Machine-learning estimates, not calculations

With ML-HSE06, we obtain for substitutional Y on the W site as a nearest neighbour of a single Sb atom replacing W in 2H-WS2 in P63/mmc a binding energy (positive if they attract) (between neutral defects) of 0.4 eV. With ML-HSE06, we obtain for Nb on the Ga sublattice immediately neighbouring substitutional P on the N site in wurtzite GaN in P63mc a binding energy of the pair in charge state 0 of 0.34 eV. With estimated HSE06, we obtain for interstitial Li next to interstitial Li in silicon a binding energy (positive if they attract) (between neutral defects) of -0.03 eV. With ML-predicted HSE06, we obtain for a complex of one Cu atom in an interstitial position and the In_Ti substitutional defect at nearest-neighbour separation in anatase TiO2 an energy released by the reaction In_Ti(-1) + Cu_i(+2) → In_Ti–Cu_i(+1) of 0.32 eV. Calculations on the Hf_Al-P_O complex in α-Al2O3 with surrogate HSE06 yield a defect-pair binding energy for Hf_Al(-1) + P_O(-1) → Hf_Al–P_O(-2) of 0.53 eV. Calculations on Cl occupying one Ge site directly beside the Ni_Ge substitutional defect in germanium with surrogate HSE06 yield a binding energy with pair and constituents neutral of 2.14 eV. Calculations on the first-neighbour pair formed by one C atom in an interstitial position and Co at a site normally held by Si in 4H-SiC in P63mc with estimated HSE06 yield a binding energy for Co_Si(-1) + C_i(+1) → Co_Si–C_i(0) of 2.74 eV. Calculations on the first-neighbour pair formed by Mn substituting for Hf and S substituting for O in monoclinic HfO2 with estimated HSE06 yield a stabilization energy of the pair in Mn_Hf(+1) + S_O(+6) → Mn_Hf–S_O(+7) of 1.09 eV.